Learned estimates of DFT results for real and hypothetical materials.

Crystal & Symmetry & Case & Functional & Remark & Result \\
\hline
GaAs/Al$_x$Ga$_{1-x}$P (x = 0.0625) heterostructure, (001) orientation, at the in-plane lattice constant of AlP & - & - & ML-HSE06 with spin–orbit coupling & this method failed a lab check & conduction band lineup (Al$_{0.0625}$Ga$_{0.9375}$P measured from GaAs) -0.01 eV \\
CoSn2 on AlP(001) & - & - & ML-r2SCAN with HSE06 band edges & this method failed a lab check & n-type SBH 0.80 eV \\
rhombohedral MgZnNi$_3$O$_8$ & R$\bar{3}$m, #166 & - & ML-DFT-HSE06 & - & electronic part of the relative permittivity (ε$_{el}$) 6.13 \\
triclinic In$_6$SiSb$_2$O$_8$ & P$\bar{1}$, #2 & - & ML-DFT-r2SCAN & without LO-TO splitting & highest Γ-point phonon frequency 886 cm⁻¹ \\
PtGe on top of c-BN(110) & - & - & ML-DFT-r2SCAN & - & interfacial energy 3.85 J m-2 \\
CH3N2ORb & Pbca & - & ML-DFT-r2SCAN & without LO-TO splitting & highest Γ-point phonon frequency 3529 cm⁻¹ \\
Cu(111) on Sr-ended SrZrO3(101) (orthorhombic perovskite structure) & - & - & ML-r2SCAN+rVV10 with HSE06 band edges & - & n-type SBH 1.99 eV \\
hexagonal Sm$_2$WAs$_2$ & P6$_3$/mmc, #194 & - & ML-DFT-r2SCAN & - & resistivity ρ at 300 K 66 μΩ-cm \\
tetragonal ordered CaMgGe$_{0.5}$Si$_{0.5}$ & P4mm, #99 & point defect Al$_{\mathrm{Mg}}$ & ML-r2SCAN with HSE06 band edges & further charges may be stable & ε(+/0) − E$_v$ 0.45 eV \\
trigonal SrMg$_2$N$_2$ & P$\bar{3}$m1, #164 & - & ML-DFT-r2SCAN & - & isotopically pure average lattice thermal conductivity at 300 K (r2SCAN, BTE) 11.1 W m⁻¹ K⁻¹ \\
monoclinic SnTaMoO$_6$ & C2, #5 & - & ML-r2SCAN+U & - & electron band mass 1.35 m0 \\
monoclinic C$_{13}$H$_{13}$NO$_4$ & P2$_1$/c, #14 & - & ML-DFT-HSE06 & - & predicted band gap 3.54 eV \\
cubic Ti & Pm$\bar{3}$n, #223 & Ag in dilute solid solution & ML-DFT-r2SCAN & - & solution energy relative to the elemental solute 0.08 eV \\
Mn3Al10 & P63/mmc & - & ML-DFT-r2SCAN & - & average linear thermal expansion coefficient at 300 K 13.6 ×10⁻⁶ K⁻¹ \\
a-Sc$_{0.95}$Al$_{0.05}$O$_{0.8}$N$_{0.47}$ & - & - & ML-r2SCAN with HSE06's shift & a learned potential made the glass; this method failed a lab check & predicted Tauc band gap 3.50 eV \\
monoclinic Bi$_2$O$_2$Se & C2/c, #15 & point defect H$_{\mathrm{i}}$ & ML-DFT-HSE06 & further charges may be stable & ε(+/0) − E$_v$ 1.64 eV \\
Pt(110) grown on Ba$_2$BiSbO$_6$(11$\bar{2}$0) & - & - & ML-r2SCAN+rVV10 & this method failed a lab check & work per unit area to separate the interface into two free surfaces 1.63 J m-2 \\
Li3ZnF8 & R-3 & - & ML-r2SCAN+U & - & Drude plasma frequency 1.13 eV \\
orthorhombic Sr$_3$Pd$_3$Sb & Cmcm, #63 & (010) face & ML-DFT-r2SCAN & - & WF 2.36 eV \\
monoclinic KTl$_2$LaS$_3$ & P2$_1$/m, #11 & - & ML-r2SCAN+rVV10 & - & electron band mass 0.71 m0 \\
cubic Ce$_2$GeNbO$_6$ & Fm$\bar{3}$m, #225 & neutral point defect V$_{\mathrm{O}}$, in the oxygen-rich limit & ML-DFT-r2SCAN & - & energy of formation 5.13 eV \\
orthorhombic perovskite-structured YAlO$_3$(001)–Cr(110) interface & - & - & ML-r2SCAN+rVV10 & this method failed a lab check & reversible work per unit area to separate the interface into two free surfaces 2.18 J m-2 \\
amorphous Sn59Zn23Sb18 oxide & - & - & ML-r2SCAN+rVV10 & a learned potential made the glass & dens. 6.34 g cm⁻³ \\
hexagonal CaCoGe & P$\bar{6}$2m, #189 & - & ML-DFT-r2SCAN & - & bulk modulus B 68 GPa \\